# Neural-network predictions (not simulated directly)

monoclinic sodium hydrogen selenate [P21/c], (100)-oriented surface, from the bulk band edges by ML-HSE06 => ionization energy 8.60 eV
orthorhombic TbGd7Al8O24 [Pbca], (001)-oriented surface, from the bulk band edges by ML-HSE06 (remark: 4f levels left out) => ionization energy 7.25 eV
monoclinic BaGe(PO4)2 [C2/m], (10-1)-oriented surface, from the bulk band edges by ML-HSE06 => ionization energy 9.04 eV
trigonal Mn2ZrO6 [P-31m], (10-10)-oriented surface, from the bulk band edges by ML-r²SCAN+U => ionization energy 7.31 eV
orthorhombic calcium bismuth tantalate [Aea2], (100)-oriented surface, from the bulk band edges by ML-r2SCAN => ionization energy 7.32 eV
tetragonal B2SbP [I-42d], (001)-oriented surface, from the bulk band edges by ML-HSE06 => ionization energy 5.14 eV
monoclinic calcium hexafluoroplatinate [C2/m], (20-1)-oriented surface, from the bulk band edges by ML-r2SCAN => ionization energy 8.53 eV
Hg2Te3 [P21], (10-1) surface, from the bulk band edges by ML-HSE06 => ionization energy 5.17 eV
SrSiO3 [P21/c], (100) surface, from the bulk band edges by ML-HSE06 => ionization energy 7.98 eV
rhombohedral SrLu2O(BO3)2 [R-3c], (01-18)-oriented surface, from the bulk band edges by ML-r2SCAN => ionization energy 6.21 eV
monoclinic CsCr2NiF11 [C2], (001)-oriented surface, from the bulk band edges by ML-HSE06 => ionization energy 9.37 eV
Li2MgSiO4 [Pc], (100) surface, from the bulk band edges by ML-HSE06 => ionization energy 7.42 eV
orthorhombic Ge2Te2S [Fdd2], (010)-oriented surface, from the bulk band edges by ML-r²SCAN+rVV10 => ionization energy 5.56 eV
rhombohedral MnPdF6 [R-3], (01-12)-oriented surface, from the bulk band edges by ML-r²SCAN+U => ionization energy 8.24 eV
monoclinic C15H13FN2O [P21], (10-2)-oriented surface, from the bulk band edges by ML-HSE06 => ionization energy 5.99 eV
Sn3SbN8F15 [Imma], (011) surface, from the bulk band edges by ML-HSE06 => ionization energy 10.08 eV